| crystal | space group | method | elastic modulus c33 [GPa] |
|---|---|---|---|
| SrGa2Ge2O8 | P21/c | ML-DFT-r2SCAN | 113 |
| BaMg2Pd | Cmcm | ML-DFT-r2SCAN | 53 |
| RbPdO3 | Cmmm | ML-DFT-r2SCAN | 171 |
| La4Zn3 | I4/mmm | ML-DFT-r2SCAN | 61 |
| ScCrGeTe6 | P42nm | ML-r2SCAN+U | 70 |
| RbGa7Co7Pt | P-3m1 | ML-DFT-r2SCAN | 92 |
| FeAuGa | C2/m | ML-DFT-r2SCAN | 193 |
| Sr6AgP2 | P-31m | ML-r2SCAN+rVV10 | 36 |
| Sc3CoGa5 | Amm2 | ML-DFT-r2SCAN | 185 |
| TaWN2 | P-6m2 | ML-DFT-r2SCAN | 625 |
| SrMn3O4 | I-42m | ML-r2SCAN+U | 120 |
| Ti2NbV2Si3 | I4/mcm | ML-DFT-r2SCAN | 345 |
| BaCuZn2 | R3m | ML-DFT-r2SCAN | 86 |
| ZnPdCr2F8 | C2/m | ML-r2SCAN+U | 138 |
| Hf2IrY | P4/mmm | ML-DFT-r2SCAN | 135 |
| Tb2CrTi3Se8 | R-3m | ML-DFT-r2SCAN | 108 |
| Ca9CdCu2SnTe8Se2 | P1 | ML-r2SCAN+rVV10 | 76 |
| Mo12Co17 | R3m | ML-DFT-r2SCAN | 386 |
| Ga2Cu12Ag10GeAu5 | P4/mmm | ML-DFT-r2SCAN | 143 |
| Sn6RuRh | P4/mmm | ML-DFT-r2SCAN | 147 |
| MgP8Te | P21/m | ML-DFT-r2SCAN | 69 |
| Ni7Ag6Sn7B16 | Immm | ML-DFT-r2SCAN | 197 |
| La4Mn3Ni14Bi15 | Pnnm | ML-DFT-r2SCAN | 135 |
| Sc3NiGa2Si3 | P-62m | ML-DFT-r2SCAN | 202 |